According to ML-r²SCAN, the (111̄) surface plane of AgSi₈Tc₂ (space group C2/m, No. 12) has a work function of 4.65 eV.